Machine-learning estimates, not calculations

[ML-r2SCAN+rVV10] BaZnF₄(110) [Cmc2₁] on a Te(101̄0) [P3₁21] substrate: work of separation = 0.27 J/m²
[ML-r2SCAN+rVV10] YSi₂(101̄0) [P6/mmm] on a CuGaSe₂(110) [I4̄2d] substrate (remark: this method failed a lab check: work of separation): work of separation = 0.69 J/m²
[ML-r2SCAN+rVV10] MoP(101̄1) [P6̄m2] on an YGe₃(010) [Cmcm] substrate: work of separation = 2.74 J/m²
[ML-r2SCAN+rVV10] SrSn(001) [Cmcm] on a Sm(0001) [P6₃/mmc] substrate: work of separation = 1.5 J/m²
[ML-r2SCAN+rVV10] ZnIn₂Te₄(001) [I4̄] on a BaZrO₃(100) [Pm3̄m] substrate: work of separation = 0.88 J/m²
[ML-r2SCAN+rVV10] Ni₂Si(100) [Pnma] on a Bi₂Ir₂O₇(100) [Fd3̄m] substrate: work of separation = 2.25 J/m²
[ML-r2SCAN+rVV10] Pd₂Si(0001) [P6̄2m] on an AlInN₂(010) [Pmc2₁] [wurtzite (10-10)] substrate (remark: this method failed a lab check: work of separation): work of separation = 2.73 J/m²
[ML-r2SCAN+rVV10] K₂SnCl₆(100) [Fm3̄m] on a KrF₂(112) [I4/mmm] substrate: work of separation = 0.17 J/m²
[ML-r2SCAN+rVV10] HoTl(110) [Pm3̄m] on a NdTe(100) [Fm3̄m] substrate: work of separation = 1.18 J/m²
[ML-r2SCAN+rVV10] SiTe₂(0001) [P3̄m1] on a ScGe(111) [Cmcm] substrate: work of separation = 1.02 J/m²
[ML-r2SCAN+rVV10] CaPtO₃(110) [Cmcm] on a C(110) [Fd3̄m] substrate: work of separation = 2.84 J/m²
[ML-r2SCAN+rVV10] W(110) [Im3̄m] on an Er(101̄1) [P6₃/mmc] substrate: work of separation = 3.63 J/m²
[ML-r2SCAN+rVV10] Co₂FeAl(100) [Fm3̄m] on a TmAu(100) [Pm3̄m] substrate: work of separation = 3.56 J/m²
[ML-r2SCAN+rVV10] Sr₂Ru₃O₁₀(101̄) [C2/m] on a HfN(100) [Fm3̄m] substrate: work of separation = 4.38 J/m²
[ML-r2SCAN+rVV10] W(110) [Im3̄m] on a CaZrO₃(100) [Pnma] substrate (remark: this method failed a lab check: work of separation): work of separation = 2.21 J/m²
[ML-r2SCAN+rVV10] YMg(100) [Pm3̄m] on a Cu₃VS₄(100) [P4̄3m] substrate (remark: this method failed a lab check: work of separation): work of separation = 2.6 J/m²